| Crystal | Symmetry | Method | Remark | Highest phonon wavenumber at q = 0 (without LO–TO splitting) [cm-1] |
|---|---|---|---|---|
| AgAsLi₂S₄ | P2₁/m | ML-r2SCAN | without LO-TO splitting | 452 |
| B₂Co₃Zn | C2/m | ML-r2SCAN | without LO-TO splitting | 699 |
| Ge₄S₂Se₄SnTe | I-4 | ML-r2SCAN | without LO-TO splitting | 315 |
| HINa₂ | P4/nmm | ML-r2SCAN+rVV10 | without LO-TO splitting | 1000 |
| HgSbP | P3m1 | ML-r2SCAN+rVV10 | without LO-TO splitting | 303 |
| AtBr₂La | P2₁/m | ML-r2SCAN+rVV10 | without LO-TO splitting | 166 |
| C₄CuHf₆ | Cmcm | ML-r2SCAN | without LO-TO splitting | 638 |
| CsO₈ | R-3m | ML-r2SCAN+rVV10 | without LO-TO splitting | 1540 |
| Bi₂SeTe₂ | R-3m | ML-r2SCAN+rVV10 | without LO-TO splitting | 159 |
| CoGa2MnO8 | Cmmm | ML-r2SCAN+U | without LO-TO splitting | 779 |
| K7Ta(SeO4)6 | R-3 | ML-r2SCAN | without LO-TO splitting | 965 |
| Pb4Hf3SeO13 | R3m | ML-HSE06 | without LO-TO splitting | 833 |
| CrMg₂Nb₂O₈ | C2/c | ML-r2SCAN+U | without LO-TO splitting | 804 |
| ordered Zr₀.₇₅Ti₀.₂₅SnO₃ | Pm | ML-r2SCAN | without LO-TO splitting | 750 |
| FeNb₂PdSn₂ | I-42d | ML-r2SCAN | without LO-TO splitting | 271 |
| F₂₀Pd₂PuTl₈ | P2₁/m | ML-r2SCAN | without LO-TO splitting | 564 |
| HfO₉Rb₂Si₃ | P2₁/m | ML-HSE06 | without LO-TO splitting | 1168 |
| Cl₂Ni₇O₁₈Te₆ | R-3 | ML-r2SCAN+U | without LO-TO splitting | 813 |
| Zr5PdSn3 | P63/mcm | ML-r2SCAN | without LO-TO splitting | 238 |
| BrHIK | Pm | ML-r2SCAN+rVV10 | without LO-TO splitting | 1403 |
| Mg₂O₈Ti₃ | C2/m | ML-r2SCAN | without LO-TO splitting | 715 |
| ZnGa(CN2)N | Pmc21 | ML-r2SCAN+rVV10 | without LO-TO splitting | 1949 |
| InTa3O9 | P6322 | ML-r2SCANh | without LO-TO splitting | 979 |
| KC₂PO₄N₄H₆ | Fdd2 | ML-r2SCAN | without LO-TO splitting | 3635 |